Estimates, from a fitted model

# ML-estimated lattice parameter [nm]; ML-estimated Debye temperature [kelvins]; ML-estimated polycrystalline bulk modulus [gigapascals]; ML-estimated thermal conductivity [W/(m K)]; ML-estimated hardness [HV]
Ge₁.₈₃₁₆In₀.₀₉₆₄Sb₁.₈₂Te₄.₆₄Pb₀.₆₁₃ (space group P-3m1): 0.4302 180 37.6 0.61 78
Nd3MnAlSe7 (space group P63): 1.025 230 55 0.87 320
intermetallic VAl₁₂ (space group Im-3): 0.862 440 85 21.9 330
Sc2Ga6Ge3 (space group P-62m): 0.723 300 78 17.7 360
Na₂BaCo(NO₄)₂ (space group P-3m1): 0.5307 330 44.2 1.43 160
aluminum cobalt oxide (AlCoO₃) (space group R3c): 0.4744 770 243 12.6 2300
BaAuSi (space group P6/mmm): 0.4924 210 61 5.8 350
CaPRu₃ (space group P4/nmm): 0.4923 320 165 14.6 703
strontium neodymium iron oxide (Sr₃NdFe₄O₁₂) (space group Im-3): 0.5324 520 159 2.83 1000
CeAsCl (space group P-3m1): 0.4533 260 59 1.61 290
MgGe0.5Si0.5O3 (space group R-3): 0.4982 790 189 7.8 1400
ZnTi2NiO6 (space group R-3): 0.4980 560 183 3.04 900
intermetallic GdIn₅Fe (space group P4/mmm): 0.4518 230 71 24.0 190
NaTl3F10 (space group P63mc): 0.802 220 53 1.01 140
intermetallic YRu₄Cd₁₂ (space group Im-3): 0.874 240 97 14.3 320
lanthanum ruthenium chloride (La₃RuCl₃) (space group I4₁32): 1.229 190 43.3 0.85 260